Output of a DFT surrogate for possibly hypothetical materials (not simulated directly).

With ML-r²SCAN, we obtain for RbGa3Cr2O8(OH)6 (R-3m) a vibrational free energy (100 K) of 127 meV/atom. Calculations on Sc3AlCu3Sn3S10 (C2) with ML-r²SCAN yield a vibrational free energy (100 K) of 31 meV/atom. With ML-r2SCAN+U, we obtain for Sr2ScReS6 (R-3) a vibrational free energy (100 K) of 30 meV/atom. Calculations on Sr5VN5 (Pbcm) with ML-r²SCAN yield a vibrational free energy (100 K) of 49 meV/atom. With ML-r2SCAN+rVV10, we obtain for CH4Co2O7P2 (C2/c) a vibrational free energy (100 K) of 146 meV/atom. With ML-r2SCAN+U, we obtain for La2AsPO6 (Cmc21) a vibrational free energy (100 K) of 67 meV/atom. Calculations on Sn2GeTeSe2 (Pnma) with ML-r2SCAN+rVV10 yield a vibrational free energy (100 K) of 10 meV/atom. Calculations on C2H3KO3 (P2_1/c) with ML-r2SCAN+rVV10 yield a vibrational free energy (100 K) of 172 meV/atom.